Cu2Sb/AlAs(110) Schottky contact by ML-r2SCAN with HSE06 band edges (remark: this method failed a lab check) -> p-type barrier height 1.01 eV